At the ML-r2SCAN+rVV10 level, arsenic-antimony-selenium glass (16 at.% As, 32 at.% Sb and 52 at.% Se) (remark: a learned potential made the glass) shows a density of 5.10 g cm⁻³.
According to ML-r²SCAN, Cs2RbPaO4 in P2/m, monoclinic has a static k value of 15.3.
According to ML-r²SCAN, Ge/Ti/B-doped SiO2 glass (9 cation % Ge, 9 cation % Ti and 5 cation % B) (remark: a learned potential made the glass) has a zero-frequency dielectric constant of 4.32.
According to ML-r2SCAN+rVV10, Sc2Zn2Se5 in I4/mmm has an estimated VBM–CBM gap of 0.22 eV.
According to ML-r2SCAN with HSE06's shift, amorphous Al80Mo20 oxide (remark: a learned potential made the glass; this method failed a lab check) has an estimated Tauc optical gap of 4.00 eV.
At the ML-HSE06+SOC level, In0.5625Ga0.4375As0.0625P0.9375/AlP1−xSbx (x = 0.625), coherently strained to (001)-oriented InP (remark: this method failed a lab check) shows a conduction band offset Ec(AlP0.375Sb0.625) − Ec(In0.5625Ga0.4375As0.0625P0.9375) of 0.34 eV.
According to ML-r2SCAN+rVV10 with HSE06 band edges, molybdenum(110) bonded to potassium tantalate (110) has a φBn of -0.31 eV.
At the ML-r2SCAN with HSE06's shift level, Al-Si-Ti-O glass (cation ratio Al:Si:Ti = 59:29:12) (remark: a learned potential made the glass; this method failed a lab check) shows an estimated Tauc optical gap of 4.40 eV.
According to ML-r2SCAN on a learned potential's paths, Cu migration by the vacancy mechanism in Cu2ZnSnS4 in P-42c (charge: 1, path: the easiest) has a migration barrier of 1.08 eV.
At the ML-r²SCAN level, Al2KPu3O12 in R-3m, rhombohedral shows an electron effective mass of 6.0 m_0.
At the ML-HSE06 level, S_{As} in K3Sr6In4As9 in Pnma, orthorhombic (remark: further charges may be stable) shows a (0/-1) level relative to the valence band maximum of 1.06 eV.
At the ML-r²SCAN level, Y2PtO5 in C2/m, monoclinic shows a mh* of 2.46 m_0.